compound; symmetry; case; method; E_m [eV]
MgSiP2; I-42d; Mg migration by the interstitial mechanism, charge: 2, path: the easiest; ML-HSE06 on a learned potential's paths; 0.32
HgSe; No. 154; mercury diffusion via vacancies, ion charge: 2, path: the easiest; ML-r2SCAN+rVV10 on a learned potential's paths; 0.58
SnTa3Te6; No. 193; tellurium diffusion via vacancies, path: the easiest; ML-r2SCAN on a learned potential's paths; 1.68
MgO; -; Mg_i diffusion, ion charge: 2, path: the easiest; ML-r2SCAN on a learned potential's paths; 0.87
Ni3O8V2; No. 14; nickel diffusion via vacancies, ion charge: 2, path: the easiest; ML-r2SCAN+U on a learned potential's paths; 1.35
FeO5SiY; No. 15; iron diffusion via vacancies, ion charge: 2, path: the easiest; ML-r2SCAN on a learned potential's paths; 1.57
BaLi4SbP; Pc; Ba migration by the interstitial mechanism, charge: 3, path: the easiest; ML-r2SCAN on a learned potential's paths; 0.57
Ag2O2Sr; No. 141; silver diffusion via vacancies, ion charge: 1, path: the easiest; ML-HSE06 on a learned potential's paths; 0.42
AlCSc2; No. 194; aluminum diffusion via vacancies, path: the easiest; ML-r2SCAN on a learned potential's paths; 0.66
B2La2Pt3Ti5; No. 160; titanium diffusion via vacancies, path: the easiest; ML-r2SCAN on a learned potential's paths; 1.59
CaTe; No. 186; tellurium diffusion via vacancies, ion charge: -2, path: the easiest; ML-HSE06 on a learned potential's paths; 0.80
F2Ni; No. 141; nickel diffusion via vacancies, ion charge: 2, path: the easiest; ML-r2SCAN on a learned potential's paths; 1.11
Al3GeMn; No. 63; manganese diffusion via vacancies, path: the easiest; ML-r2SCAN on a learned potential's paths; 1.84
O3TiZn; No. 99; zinc diffusion via vacancies, ion charge: 2, path: the easiest; ML-r2SCAN on a learned potential's paths; 0.74
Ga4MoTi3; No. 31; gallium diffusion via vacancies, path: the easiest; ML-r2SCAN on a learned potential's paths; 0.61
Dy4Se5Te; No. 43; Dy_i diffusion, ion charge: 2, path: the easiest; ML-HSE06 on a learned potential's paths; 1.89
Fe2GaMn; No. 107; Fe_i diffusion, path: the easiest; ML-r2SCAN on a learned potential's paths; 0.34
KEuIrH6; F-43m; Eu migration by the interstitial mechanism, path: the easiest; ML-r2SCAN on a learned potential's paths; 1.79
O12Ra3SrTi4; No. 107; oxygen diffusion via vacancies, ion charge: -2, path: the easiest; ML-HSE06 on a learned potential's paths; 0.53
GeMnO3; No. 2; manganese diffusion via vacancies, ion charge: 2, path: the easiest; ML-r2SCAN+U on a learned potential's paths; 0.98
Ni; Fm-3m; Ni migration by the interstitial mechanism, path: the easiest; ML-r2SCAN on a learned potential's paths; 0.13
O8Pb2Si3; No. 12; lead diffusion via vacancies, ion charge: 2, path: the easiest; ML-r2SCAN+rVV10 on a learned potential's paths; 1.13
CoCuFeO4Zn; No. 2; iron diffusion via vacancies, ion charge: 2, path: the easiest; ML-HSE06 on a learned potential's paths; 1.02
BiO2; No. 15; oxygen diffusion via vacancies, ion charge: -2, path: the easiest; ML-HSE06 on a learned potential's paths; 0.53